Machine-learning estimates, not calculations

L10 MnPt (110)/B2 TbMg (110) was studied in ML-estimated r2SCAN+rVV10, where its work of separation equals 3.08 J/m².